Estimates for ideal, clean interfaces

{"formula": "hexagonal Tm(10-10) deposited on cubic YIr2(100)", "xc": "estimated r²SCAN+rVV10", "work of separation [J/m²]": 4.1}
{"formula": "hexagonal YCu5(10-10) deposited on orthorhombic NiSi(001)", "xc": "estimated r²SCAN+rVV10", "work of separation [J/m²]": 3.39}
{"formula": "Fm-3m ZrN(100) on P4/mmm FePt(001)", "xc": "estimated r²SCAN+rVV10", "work of separation [J/m²]": 2.61}
{"formula": "Pt(001)/MoO2(010) (tugarinovite structure) stack", "xc": "estimated r²SCAN+rVV10", "remark": "this method has passed no lab check, and failed one on pairs that react", "work of separation [J/m²]": 1.62}